Learned estimates of DFT results for real and hypothetical materials (not calculations)

ML-r2SCAN+rVV10 predicts that Sr<sub>3</sub>Mg<sub>2</sub>P<sub>2</sub>Se<sub>2</sub> [I4<sub>1</sub>md] has a shear modulus μ of 31.8 GPa.
ML-r2SCAN+rVV10 predicts that CdYRh [I4mm] has a shear modulus μ of 35.3 GPa.
ML-r2SCAN+rVV10 predicts that MoP<sub>2</sub>Se<sub>2</sub> [P6<sub>3</sub>/mmc] has a shear modulus μ of 30.3 GPa.
ML-r2SCAN meta-GGA predicts that CsCu<sub>4</sub>P<sub>2</sub> [R-3m] has a shear modulus μ of 27.3 GPa.
ML-r2SCAN+rVV10 gives Y21Ga14RhAu3 [P4/mmm] a shear modulus μ of 37.9 GPa.
ML-r2SCAN+rVV10 gives Li2CaO2 [P-3m1] a shear modulus μ of 75 GPa.
ML-r2SCAN meta-GGA predicts that LiGdS<sub>2</sub> [R-3m] has a shear modulus μ of 28.9 GPa.
ML-r2SCAN meta-GGA predicts that CdMg<sub>4</sub>Te<sub>4</sub>S [I-4] has a shear modulus μ of 15.0 GPa.
ML-r2SCAN meta-GGA predicts that LaCSeO<sub>6</sub> [P-31c] has a shear modulus μ of 35.3 GPa.
ML-r2SCAN+rVV10 predicts that Rb<sub>2</sub>Mg<sub>7</sub>Te<sub>8</sub> [P-4m2] has a shear modulus μ of 12.9 GPa.
ML-r2SCAN meta-GGA predicts that Cu<sub>10</sub>Hg<sub>3</sub>Zn<sub>2</sub>Ge<sub>5</sub>O<sub>20</sub> [C2] has a shear modulus μ of 25.7 GPa.
ML-r2SCAN meta-GGA gives Ho<sub>8</sub>LuCr<sub>2</sub>Si<sub>4</sub>Ge<sub>12</sub> [P-3m1] a shear modulus μ of 61 GPa.
ML-r2SCAN meta-GGA predicts that Sc<sub>5</sub>Sn<sub>4</sub> [P6<sub>3</sub>/mcm] has a shear modulus μ of 43.2 GPa.
ML-r2SCAN meta-GGA gives Ge<sub>2</sub>FeZn<sub>3</sub> [P6<sub>3</sub>/mmc] a shear modulus μ of 38.5 GPa.
ML-r2SCAN+rVV10 predicts that K<sub>2</sub>Cr<sub>2</sub>TiSe<sub>6</sub> [P3m1] has a shear modulus μ of 24.9 GPa.
ML-r2SCAN meta-GGA predicts that Li<sub>2</sub>As<sub>2</sub>O<sub>7</sub> [Fd-3m] has a shear modulus μ of 100 GPa.